Machine-learning estimates, not calculations

ML-estimated r²SCAN+rVV10 predicts that C2/m Ga2O3(100)/I-42d CuAlTe2(001) has an interface separation energy of 0.25 J m-2.
ML-estimated r²SCAN+rVV10 predicts that Pm-3m PdCu3(110)/Immm Rb2PtS2(013) (remark: this method failed a lab check: work of separation) has an interface separation energy of 1.38 J m-2.
ML-estimated r²SCAN+rVV10 predicts that Pm-3m FeRh(110)/Pm-3m K3AuO(110) (remark: this method failed a lab check: work of separation) has an interface separation energy of 1.67 J m-2.
ML-estimated r²SCAN+rVV10 predicts that Pnma IrGe(101)/P-6m2 TaN(10-11) has an interface separation energy of 4.16 J m-2.
ML-estimated r²SCAN+rVV10 predicts that P4mm PbTiO3(100)/F-43m BN(100) has an interface separation energy of 2.94 J m-2.
ML-estimated r²SCAN+rVV10 gives Pt(111) on SrMoO3(110) (remark: this method has passed no lab check, and failed one on pairs that react) a work of interfacial separation per unit area of 2 J m-2.
ML-estimated r²SCAN+rVV10 predicts that P42/mnm RuO2(100)/I-42d AgGaTe2(101) (remark: this method failed a lab check: work of separation) has an interface separation energy of 0.95 J m-2.
ML-estimated r²SCAN+rVV10 gives Cmcm FeAl6(100) on Fm-3m SnF3(110) (remark: this method failed a lab check: work of separation) an interface separation energy of 1.98 J m-2.
ML-estimated r²SCAN+rVV10 predicts that C2/m Ni3Sn4(100)/Cmcm SrSn(001) has an interface separation energy of 1.82 J m-2.
ML-estimated r²SCAN+rVV10 predicts that I41md NbP(001)/Fm-3m Pt(110) has an interface separation energy of 5.14 J m-2.
ML-estimated r²SCAN+rVV10 gives Fm-3m Pt(111)/Fm-3m TbN(100) (remark: this method failed a lab check: work of separation) an interface separation energy of 2.72 J m-2.
ML-estimated r²SCAN+rVV10 gives P6/mmm TaB2(10-12)/Fm-3m ScSe(100) an interface separation energy of 2.04 J m-2.